These calculated values have been blurred a little, so none is exact

| Formula | Symmetry | System | Theory | Remark | Result |
|---|---|---|---|---|---|
| Hf0.5Zr0.5O2 in hafnia's polar orthorhombic form, with Hf and Zr in alternate (001) planes | - | Y on Zr's site next to a vacancy of O | approximate HSE06 | - | ε(+1/0) above the valence band maximum 3.2 eV |
| zinc-blende GaAs | - | O on As's site next to a vacancy of Ga | approximate HSE06 | - | 0/-1 charge-state transition energy above the VBM 0.07 eV |
| wurtzite GaN | P63mc | In on the Ga site next to a missing N atom | approximate HSE06 | - | transition level above valence band (+3/+2) -0.42 eV |
| β-Si3N4 | - | complex of C in place of one Si atom and Mg substituting for Si | approximate HSE06 | the host may rearrange around C_Si–Mg_Si(+1) | +1/0 level, VBM-referenced 0.32 eV |
| alpha-Al2O3 | R-3c | complex of Ge at a site normally held by Al and C occupying one O site at nearest-neighbour separation | approximate HSE06 | C_O–Ge_Al(+3) has rearranged away from the named sites | thermodynamic charge transition level (+3/+1) from the valence band 2.4 eV |
| cubic diamond (C) | - | nearest-neighbor pair of substitutional S on the C sublattice and S substituting for C | approximate HSE06 | - | E(+1/0) − E_VBM 3.08 eV |
| hafnon, HfSiO4 | - | Si on the Hf sublattice next to the Si-on-Hf substitution | approximate HSE06 | - | transition level above valence band (+2/+1) 0.7 eV |
| bixbyite In2O3 | - | Mg_In substitutional defect and Si on the In sublattice on neighbouring sites | approximate HSE06 | - | location of ε(+1/0) above the valence band edge 0.8 eV |
| monoclinic HfO2 | P21/c | copper atom at an interstitial site beside strontium replacing a hafnium atom | approximate HSE06 | the host may rearrange around Sr_Hf–Cu_i(-3) | energy of the -1/-3 transition above the valence band top 5.04 eV |
| sinoite (Si2N2O) | - | O_N substitution next to a vacant nitrogen site | approximate HSE06 | O_N–v_N(+4) can rearrange into a lower defect; O_N–v_N(+4) may not be converged; at or just beyond a band edge in HSE06 | energy of the +4/+2 transition above the valence band top -0.02 eV |
| β-Ga2O3 | - | complex of Sn at a site normally held by Ga and N occupying one O site at nearest-neighbour separation | approximate HSE06 | - | location of ε(+2/+1) above the valence band edge 1.54 eV |
| MgO | Fm-3m | B at a Mg site next to B on the Mg site | approximate HSE06 | - | energy of the +2/0 transition above the valence band top 4.13 eV |
| 4H-SiC | P63mc | missing Si atom paired with a V_Si vacancy | approximate HSE06 | v_Si–v_Si(-2) can rearrange into a lower defect; v_Si–v_Si(-3) can rearrange into a lower defect; the host may rearrange around v_Si–v_Si(-3) | transition level for -2/-3 relative to the VBM 3.16 eV |
| BN | F-43m | S on the N sublattice with the C-on-B substitution as its nearest neighbour | approximate HSE06 | C_B–S_N(0) can rearrange into a lower defect; C_B–S_N(-2) can rearrange into a lower defect; C_B–S_N(-2) has rearranged away from the named sites; C_B–S_N can rearrange into a lower defect | transition level above valence band (0/-2) 4.92 eV |
| diamond cubic Si | Fd-3m | S at a Si site paired with a Sn atom occupying a Si site | approximate HSE06 | - | ε(+1/0) − E_V 0.95 eV |
| C-type Sc2O3 | - | Si_Sc-Si_Sc pair | approximate HSE06 | - | thermodynamic charge transition level (+2/0) from the valence band 4.69 eV |